Properties predicted by machine learning for real and hypothetical materials (not calculations).

ML-r2SCAN+rVV10 run on amorphous Al79Ir17Ta4 oxide (remark: a learned potential made the glass) finished: Young's modulus = 148 GPa
ML-r2SCAN+rVV10 run on amorphous Sn53Al40Ge7 oxide (remark: a learned potential made the glass) finished: Young's modulus = 142 GPa
ML-r2SCAN+rVV10 run on Hf0.21P0.2Te0.23Se0.36 glass (remark: a learned potential made the glass) finished: Young's modulus = 30.9 GPa
ML-r2SCAN+rVV10 run on Hf0.5Ti0.21Sr0.16Al0.13O1.77 glass (remark: a learned potential made the glass) finished: Young's modulus = 119 GPa
ML-r2SCAN+rVV10 run on Zr0.75Nb0.21Al0.04O2.08 glass (remark: a learned potential made the glass) finished: Young's modulus = 128 GPa
ML-r2SCAN+rVV10 run on amorphous Si70Mg30 oxynitride with 15% N (remark: a learned potential made the glass) finished: Young's modulus = 102 GPa
ML-DFT (r2SCAN) run on glassy Co0.74Ta0.13Si0.05P0.08 (remark: a learned potential made the glass; the modulus is about 15% above a fully relaxed glass's) finished: Young's modulus = 172 GPa
ML-r2SCAN+rVV10 run on Al0.86H0.14 glass (density 2.462 g/cm³) (remark: a learned potential made the glass) finished: Young's modulus = 112 GPa
ML-DFT (r2SCAN) run on glassy Co0.73Ti0.1B0.17 (remark: a learned potential made the glass; the modulus is about 15% above a fully relaxed glass's) finished: Young's modulus = 172 GPa
ML-DFT (r2SCAN) run on amorphous Ni50B36Al14 (remark: a learned potential made the glass; the modulus is about 15% above a fully relaxed glass's) finished: Young's modulus = 173 GPa
ML-r2SCAN+rVV10 run on Ge0.21Sb0.09Te0.12Se0.58 glass (remark: a learned potential made the glass) finished: Young's modulus = 16.0 GPa
ML-DFT (r2SCAN) run on glassy Co0.8La0.05P0.15 (remark: a learned potential made the glass; the modulus is about 15% above a fully relaxed glass's) finished: Young's modulus = 137 GPa